# Learned estimates of DFT results for materials that may not exist (not simulated directly)

Task: estimate the ML-r²SCAN result for TiAl on AlGaSb2(110).
Answer: specific interface energy γi 0.84 J/m^2

Task: estimate the ML-r²SCAN result for monoclinic Al2Ga2SiSnO10 (space group P21).
Answer: ε_inf 3.10